Surrogate-model predictions

## Nb(110) deposited on CrB-structured NbB(010)
ML-r2SCAN+rVV10 results
remark: this method has passed no lab check, and failed one on pairs that react
work of separation: 4.44 J/m²

## fcc Rh(111) on cubic HfRu(110)
ML-r2SCAN+rVV10 results
work of separation: 5.12 J/m²

## δ-Ni$_2$Si(001) on marcasite-type CuSe$_2$(010)
ML-r2SCAN+rVV10 results
work of separation: 2.26 J/m²

## P63/mmc Ta2GaC(0001) on Fd-3m LaRu2(111)
ML-r2SCAN+rVV10 results
work of separation: 3.29 J/m²

## orthorhombic SrSn(111) on cubic HfRu(100)
ML-r2SCAN+rVV10 results
work of separation: 3.19 J/m²

## V(110) deposited on rhombohedral trifluoride-structured AlF$_3$(01$\bar{1}$2)
ML-r2SCAN+rVV10 results
remark: this method failed a lab check: a work of adhesion's change between two substrates
work of separation: 1 J/m²

## cubic BAs(111)A on hexagonal InGaO$_3$(0001)
ML-r2SCAN+rVV10 results
work of separation: 2.28 J/m²

## rock-salt InTe(110) on orthorhombic PtSi(100)
ML-r2SCAN+rVV10 results
work of separation: 1.41 J/m²